Task: estimate the ML-r2SCAN result for tetragonal Bi2MgRh4Ga3 (#111).
Answer: reflectance (633 nm) 56.2 %

Q: What does ML-r2SCAN give for cubic FeMg9Zn2 (#198)?
A: The Poisson ratio is 0.255.